Output of a DFT surrogate for real and hypothetical materials (not simulated directly)

monolayer SnO on As(0001)
functional: ML-r2SCAN+rVV10 with HSE06 band edges
remark: this method failed a lab check
E_c − E_F at the interface: 2.04 eV

Fm-3m Th(111) on Pnma ScAlO3(100)
functional: ML-r2SCAN+rVV10 with HSE06 band edges
remark: this method failed a lab check
E_c − E_F at the interface: 1.75 eV